Neural-network predictions for possibly hypothetical materials:

crystal	method	remark	VBO (β-Al1.25In0.25Ga0.5O3 relative to β-Al0.75Ga1.25O3) [eV]
β-Al1.25In0.25Ga0.5O3/β-Al0.75Ga1.25O3 on β-Al0.25In0.25Ga1.5O3(−201)	an ML model of a dielectric-dependent hybrid+SOC	this method failed a lab check	-0.05